All values below are estimates from a machine-learned model of what the named method would give, not calculations or measurements. Some random noise has been added.

The binding energy (positive if they attract) (between neutral defects) obtained with estimated HSE06 for a Zn substitutional next to an interstitial Li atom in α-germanium is 1.31 eV.
For the (N_{Si}–Au_{Ge}) defect complex in zinc-blende SiGe (ordered alloy phase), estimated HSE06 gives the binding energy (positive if they attract) (between neutral defects) as about 1.6 eV.
System: In_Ge–Na_i in diamond-cubic germanium (Fd-3m); functional: estimated HSE06; binding energy (positive if they attract) (between neutral defects): about 1.4 eV.
In the estimated HSE06 description of Bi on Ge's site next to Zr on Ge's site in diamond-cubic Ge (Fd-3m), the pairing energy (energy released on pairing) for neutral defects is 1.31 eV.
Going by estimated HSE06, the incremental interstitial binding energy for the Mo_i defect held at a vacancy whose nearest neighbours include three Ge in diamond cubic Si (Fd-3m) (remark: all defects neutral) should be about 2.8 eV.
Next is the Ru–Mo complex (Ru_i–Mo_i) in Si, where estimated HSE06 puts the binding energy Eb for neutral defects (energy released on pairing) at about 1.3 eV.
In this work, the E_bind for neutral pair from neutral constituents (energy released on pairing) for a complex of Be at the Ge position and Pt at the Ge position in zinc-blende SiGe (compositionally ordered alloy) at the estimated HSE06 level is about 0.18 eV.
Evaluating the overall cluster binding energy (all species neutral, positive when more stable than the fully separated parts) for the vacancy-centred Mg3SV cluster in silicon-I with estimated HSE06 gives 6.94 eV.
The estimated HSE06 value of the sequential binding energy (energy with which the preformed neutral cluster holds one further neutral interstitial) for the Ag_i defect trapped by the dopant-decorated vacancy Mg4V in silicon-I is 3.5 eV.
When a single fluorine interstitial held at a monovacancy with three Zn substituted in its first shell in Si is treated with estimated HSE06, the interstitial binding energy (relative to the existing neutral cluster and a distant neutral interstitial, positive if bound) is about 3.27 eV.
Based on estimated HSE06, the binding energy Eb for neutral defects (> 0 is attractive) for a pair made of a substitutional Re impurity at the Si site and a substitutional Ru impurity at the Si site (ReSi–RuSi) in zinc blende Si0.5Ge0.5 (atomically ordered alloy) is estimated at 0.50 eV.
We consider a tantalum substitutional on silicon paired with an yttrium substitutional on germanium (TaSi–YGe) in zinc-blende Si0.5Ge0.5 (No. 216, chemically ordered alloy), for which the estimated HSE06 pairing energy (neutral defects, positive if bound) is about 3.7 eV.
With estimated HSE06, the cumulative binding energy for the Sn2BiV cluster in silicon (remark: all defects neutral) is 3.53 eV.
